Properties predicted by machine learning for known or invented materials (not calculations):

Calculations on K2 Np1 Pu1 Te4 (P2/m, no. 10) with ML-r2SCAN+rVV10 yield a ΔEf of -1.44 eV/atom.

Calculations on As2 Bi1 La6 S3 (C2/m, no. 12) with ML-r2SCAN+rVV10 yield a ΔEf of -2.05 eV/atom.

With ML-r2SCAN+U, we obtain for Ba2 Bi1 Co1 O5 (Ima2, no. 46) a ΔEf of -2.09 eV/atom.

With ML-r²SCAN, we obtain for InMoS2 (P-6m2) a ΔEf of -0.72 eV/atom.